compound  space group  functional  tensile modulus [GPa]
Pb4Nd2O7  P21  ML-DFT (r2SCAN)  46.0